Estimates, from a fitted model

Columns: ML-estimated static dielectric constant; ML-estimated bandgap [eV]; ML-estimated Debye characteristic temperature [kelvin]
Ga9Sb2P7 12.4, 1.77, 385
lithium magnesium titanium sulfide (Li₂MgTiS₄) 24.1, 2.04, 392
strontium dysprosium cobalt oxide (SrDyCoO₄) 15.6, 1.89, 428
indium sulfide (In₄S₃) 25.7, 1.01, 225
I4₁/amd K₂PbN₂Cl₂O₆ 8.1, 3.80, 199
NaNi₂Br₄Cl 6.0, 2.66, 176
Sr0.12Ba1.88ErNbY0.018O6.036 38.9, 3.81, 434
strontium zinc cobalt oxide (Sr₆ZnCo₂O₉) 12.7, 2.52, 384